Estimates for ideal, clean interfaces

According to surrogate r²SCAN+rVV10, Nb$_2$C(100) [Pnma]/NaBr(100) [Fm$\bar{3}$m] (remark: this method failed a lab check: work of separation) has a work of separation of 0.7 J/m².
At the surrogate r²SCAN+rVV10 level, SrPd$_2$(100) [Fd$\bar{3}$m]/Co$_2$MnGe(110) [Fm$\bar{3}$m] shows a work of separation of 2.7 J/m².
According to surrogate r²SCAN+rVV10, SrHg(100) [Pm$\bar{3}$m]/NbN(100) [Fm$\bar{3}$m] has a work of separation of 1.3 J/m².
At the surrogate r²SCAN+rVV10 level, La(111) [Fm$\bar{3}$m]/TiB$_2$(10$\bar{1}$2) [P6/mmm] shows a work of separation of 3.5 J/m².
According to surrogate r²SCAN+rVV10, ZnSnP$_2$(110) [I$\bar{4}$2d]/Ba$_2$ZnN$_2$(001) [I4/mmm] has a work of separation of 1 J/m².
According to surrogate r²SCAN+rVV10, Co$_2$AlSi$_2$(01$\bar{1}$1) [P$\bar{3}$m1]/MgS(100) [Fm$\bar{3}$m] (remark: this method failed a lab check: work of separation) has a work of separation of 0.6 J/m².
At the surrogate r²SCAN+rVV10 level, SrSn$_2$As$_2$(0001) [R$\bar{3}$m]/Bi$_2$Te$_2$S(0001) [R$\bar{3}$m] (remark: this method failed a lab check: work of separation) shows a work of separation of 0.4 J/m².
According to surrogate r²SCAN+rVV10, P63/mmc Ru(10-11) on Pm-3m TbHg(110) has a work of separation of 3.7 J/m².